Ca₁₀SbAsN₁₀ (Pbcm) was studied in ML-r²SCAN and HSE06, where its electronic permittivity equals 5.24.

Ag₃CuGa₄Ge₄Te₁₂ (P2₁/m) was studied in ML-r²SCAN+rVV10, where its formation energy equals -0.18 eV/atom.